Mn2 Ni3 Pd3 Pt1 (P3m1) was studied in ML-r2SCAN meta-GGA, where its incompressibility equals 176 GPa.
Within ML-RPBE, the (110) surface of Hg3P (I-43d) is found to have a ΔE_OH* (RPBE) of 0.51 eV.